Surrogate-model predictions

With ML-estimated HSE06, we obtain for an interstitial Fe atom paired with a single Fe interstitial at nearest-neighbour distance in α-Al2O3 (remark: shallow levels aren't counted) a 0/-1 level below the conduction band minimum of 0.05 eV.

Calculations on substitutional potassium on the gallium sublattice beside aluminum at a zinc site in InGaZnO4 (P2/m) (an ordered alloy) with ML-predicted HSE06 yield a neutral binding energy of 2.54 eV.

Calculations on Fe occupying one Zn site immediately neighbouring the C_i defect in sphalerite ZnSe with ML-predicted HSE06 (remark: shallow levels aren't counted) yield a transition level below conduction band (+2/+1) of 1.97 eV.

With estimated HSE06, we obtain for the Ba_Hf-Se_O pair in HfO2 (Pca21) a binding energy (positive if they attract) (Fermi level at the conduction band's bottom) of 0.32 eV.

With ML-predicted HSE06, we obtain for La on Hf's site next to Sb on Hf's site in HfZrO4 (Pc) (an ordered alloy) a binding energy (positive if they attract) (La_Hf(+1) + Sb_Hf(+1) → La_Hf–Sb_Hf(+2)) of 0.05 eV.

Calculations on a nearest-neighbor pair of a tellurium atom occupying a silicon site and chlorine at a carbon site in 4H-SiC with ML-estimated HSE06 (remark: shallow levels aren't counted) yield an energy of the +2/+1 transition above the valence band top of 1.88 eV.

With ML-HSE06, we obtain for aluminum replacing a silicon atom next to a hydrogen interstitial in α-quartz SiO2 a binding energy (positive if they attract) (Fermi level at mid-gap) of 1.68 eV.

With ML-estimated HSE06, we obtain for a complex of substitutional Na on the Ga site and a single Li interstitial at nearest-neighbour separation in zinc-blende GaAs (remark: shallow levels aren't counted) a 0/-1 level, VBM-referenced of 0.04 eV.

With estimated HSE06, we obtain for Sr in interstitial configuration in the +2 charge state in Cu2O (Pn-3m) (cuprite) a rate-limiting migration barrier of 0.47 eV.

With ML-HSE06, we obtain for Ca on Si's site next to interstitial H in Si-I a binding energy of the pair in charge state 0 of 1.55 eV.

Calculations on B substituting Zr and migrating via a Zr vacancy with charge -5 in ZrO2 (monoclinic) with ML-r2SCAN yield a kinetic barrier to long-range diffusion of 2.49 eV.

Calculations on S on Sb's site next to S on Sb's site in zinc-blende GaSb with ML-predicted HSE06 yield an equilibrium binding energy at mid-gap of -0.05 eV.

With ML-estimated HSE06, we obtain for Be substituting for Ge paired with a vacant Ge site in SiGe, ordered as zinc blende (the real alloy is random) a binding energy (positive if they attract) (Fermi level at the conduction band's bottom) of -0.47 eV.

With surrogate HSE06, we obtain for Ti on B's site next to a vacancy of N in h-BN (P63/mmc) a E_B (neutral) of 4.08 eV.

With ML-estimated HSE06, we obtain for the first-neighbour pair formed by one Mg atom in place of a host Ge atom and Zn on the Ge sublattice in rutile GeO2 (P42/mnm) a complex binding energy, Mg_Ge(0) + Zn_Ge(+1) → Mg_Ge–Zn_Ge(+1) of 1.06 eV.

With ML-predicted HSE06, we obtain for the Ni_Mo-Co_i complex in 2H-MoS2 (remark: shallow levels aren't counted) a thermodynamic 0/-1 level above the valence band of 0.59 eV.

With ML-HSE06, we obtain for the Te_Ge-Te_Ge pair in diamond-cubic Ge (Fd-3m) a fixed-charge binding energy (q = +2) of -0.13 eV.

With estimated HSE06, we obtain for a single H interstitial adjacent to the Cl_N substitutional defect in 2H-AlN a complex binding energy, Cl_N(0) + H_i(-1) → Cl_N–H_i(-1) of 0.52 eV.

Calculations on a complex of the I-on-N substitution and the C-on-N substitution at nearest-neighbour separation in wurtzite GaN with ML-predicted HSE06 yield a defect-pair binding energy for C_N(0) + I_N(+2) → C_N–I_N(+2) of 0.45 eV.

Calculations on a nearest-neighbor pair of an extra, interstitial Li atom and P at a Zn site in zinc-blende ZnS with ML-estimated HSE06 yield a binding energy with pair and constituents neutral of 2.23 eV.

Calculations on Zn on In's site next to interstitial F in zinc-blende InP with estimated HSE06 yield a binding energy with pair and constituents neutral of 1.03 eV.

Calculations on Bi atom at an interstitial site in the +5 charge state in LaAlO3 (R-3c) (rhombohedral) with estimated HSE06 yield a migration barrier of 2.98 eV.

Calculations on the Cl_O-V_O pair in the -1 charge state in HfSiO4 (zircon-type) with ML-r2SCAN yield a kinetic barrier to long-range diffusion of 4.34 eV.

Calculations on the +2 state of Ni_int in diamond with ML-predicted r2SCAN yield a diffusion barrier of 1.07 eV.